Calculated results with some random noise added

According to approximate HSE, Na at the Zn position neighboring Ag at the Zn position in zinc-blende ZnS in F-43m has a binding energy (positive if they attract) (Ag_Zn(0) + Na_Zn(-1) → Ag_Zn–Na_Zn(-1)) of 0.41 eV.

At the approximate HSE level, a substitutional Zn atom neighboring a substitutional Bi atom in c-Si shows a binding energy (positive if they attract) (Bi_Si(+1) + Zn_Si(-2) → Bi_Si–Zn_Si(-1)) of 0.96 eV.

According to approximate HSE, H at an interstitial site neighboring Ta at the Hf position in monoclinic HfO2 in P21/c has a binding energy (positive if they attract) (Ta_Hf(0) + H_i(-1) → Ta_Hf–H_i(-1)) of 0.22 eV.

According to approximate HSE, B at the Ge position neighboring B at the Ge position in zinc-blende SiGe (compositionally ordered alloy) has a binding energy (positive if they attract) (between neutral defects) of 0.03 eV.